{"compound": "amorphous Ge38Se29Te33", "method": "ML-r2SCAN with HSE06's shift", "remark": "a learned potential made the glass; this method failed a lab check", "estimated band gap energy by the Tauc method [eV]": 0.72}